Properties predicted by machine learning for materials that may not exist:

rhombohedral CaY2TiO6 (R3), V_{O} by ML-r2SCAN with HSE06 band edges (remark: further charges may be stable) → transition level above valence band (+1/0) 4.21 eV
cubic NaPrTe2 (Fd-3m), Sb_{Te} by ML-r2SCAN+rVV10 with HSE06 band edges (remark: further charges may be stable; 4f levels left out) → transition level above valence band (+1/0) 0.26 eV
LiCaYSi2O7 (P21/c), Ca vacancy by ML-DD-RSH-CAM (remark: further charges may be stable) → transition level above valence band (+1/0) 1.70 eV
cubic ScF3 (Pm-3m), Te_{F} by ML-HSE06 hybrid DFT (remark: further charges may be stable) → transition level above valence band (+1/0) 4.31 eV
tetragonal Ba3Sn2 (P4_32_12), Ga_{Sn} by ML-HSE06 hybrid DFT (remark: further charges may be stable) → transition level above valence band (+1/0) 0.21 eV
YCuSe2 (C2/m), Ag on Cu's site by ML-HSE06 hybrid DFT (remark: further charges may be stable) → transition level above valence band (+1/0) 0.01 eV
orthorhombic MgSe2O5 (Pbcn), Cl_{O} by ML-HSE06 hybrid DFT (remark: further charges may be stable) → transition level above valence band (+1/0) 2.39 eV
orthorhombic ordered Ga0.5Al0.5P (Pmc2_1), V_{P} by ML-HSE06 hybrid DFT (remark: further charges may be stable) → transition level above valence band (+1/0) 1.44 eV
monoclinic Sc2GeTe4 (C2/m), V_{Te} by ML-HSE06 hybrid DFT (remark: further charges may be stable) → transition level above valence band (+1/0) 0.72 eV
trigonal GdScO3 (P31m), V_{O} by ML-HSE06 hybrid DFT (remark: further charges may be stable) → transition level above valence band (+1/0) 4.24 eV
grossular (Ca3Al2Si3O12), Pr_{Ca} by ML-HSE06 hybrid DFT (remark: further charges may be stable; 4f levels left out) → transition level above valence band (+1/0) 5.91 eV
rhombohedral CdGa4Sb4Se (R3m), Si_{Ga} by ML-r2SCAN+rVV10 with HSE06 band edges (remark: further charges may be stable) → transition level above valence band (+1/0) 0.80 eV
orthorhombic BaSnS3 (Pnma), Eu_{Ba} by ML-r2SCAN+rVV10 with HSE06 band edges (remark: further charges may be stable) → transition level above valence band (+1/0) 0.75 eV
Cu2CdSnTe3S (Cm), Gd on Cd's site by ML-r2SCAN+rVV10 with HSE06 band edges (remark: further charges may be stable; 4f levels left out) → transition level above valence band (+1/0) 0.67 eV
Sc3Ge2SbTe8 (C2/m), Te on Sb's site by ML-HSE06 hybrid DFT (remark: further charges may be stable) → transition level above valence band (+1/0) 0.38 eV
monoclinic Mg6V2GeCl2O12 (Cc), Cl_{O} by ML-HSE06 hybrid DFT (remark: further charges may be stable) → transition level above valence band (+1/0) 2.50 eV